Estimates for ideal, clean interfaces

According to ML-predicted r²SCAN+rVV10, hexagonal Ta4AlC3(0001) on top of cubic AlAs(111)B (remark: this method failed a lab check: work of separation) has an interfacial work of separation of 3.34 J/m2.
According to ML-predicted r²SCAN+rVV10, the Ir(111)–SiC(110) (zinc blende structure) interface (remark: this method failed its lab check) has an interfacial work of separation of 4.14 J/m2.
According to ML-predicted r²SCAN+rVV10, P63mc BeO(11-20) on I-42d SiO2(101) has an interfacial work of separation of 1.6 J/m2.
According to ML-predicted r²SCAN+rVV10, tetragonal InBi(001) on top of ε-ZnO2H2(101) (remark: this method failed a lab check: work of separation) has an interfacial work of separation of 0.44 J/m2.
At the ML-predicted r²SCAN+rVV10 level, tetragonal CuInSe2(101) on top of trigonal TiS2(0001) shows an interfacial work of separation of 0.34 J/m2.
According to ML-predicted r²SCAN+rVV10, tetragonal WB(112) on top of rock-salt TbN(100) (remark: this method failed a lab check: work of separation) has an interfacial work of separation of 2.34 J/m2.
According to ML-predicted r²SCAN+rVV10, P-3m1 BaMg2As2(0001) on P-3m1 CaCd2As2(0001) has an interfacial work of separation of 1.47 J/m2.
According to ML-predicted r²SCAN+rVV10, the AgMg(110)–Ti-terminated Ti2AlC(0001) (211 MAX type) interface (remark: this method has passed no lab check, and failed one on pairs that react) has an interfacial work of separation of 3.15 J/m2.
At the ML-predicted r²SCAN+rVV10 level, tetragonal NbAs(001) on top of tetragonal V3B2(110) shows an interfacial work of separation of 4.71 J/m2.
At the ML-predicted r²SCAN+rVV10 level, cubic ScS(100) on top of rock-salt MgO(100) (remark: this method failed a lab check: work of separation) shows an interfacial work of separation of 0.4 J/m2.
At the ML-predicted r²SCAN+rVV10 level, tetragonal RbAgO(101) on top of hexagonal ZnO(11-20) shows an interfacial work of separation of 0.81 J/m2.
According to ML-predicted r²SCAN+rVV10, orthorhombic Sr3P4(010) on top of hexagonal Sc2O2S(0001) has an interfacial work of separation of 0.65 J/m2.
At the ML-predicted r²SCAN+rVV10 level, monoclinic NbAs2(001) on top of tetragonal Ca2ZnN2(001) (remark: this method failed a lab check: work of separation) shows an interfacial work of separation of 1.51 J/m2.
According to ML-predicted r²SCAN+rVV10, α-Ti3SiC2(0001) on top of hexagonal LaGa2(10-11) has an interfacial work of separation of 2.91 J/m2.
At the ML-predicted r²SCAN+rVV10 level, cubic Laves phase NdPt2(110) on top of cubic MgPd(110) shows an interfacial work of separation of 2.61 J/m2.
At the ML-predicted r²SCAN+rVV10 level, chalcopyrite AgGaTe2(103) on top of tetragonal CuBSe2(110) shows an interfacial work of separation of 0.43 J/m2.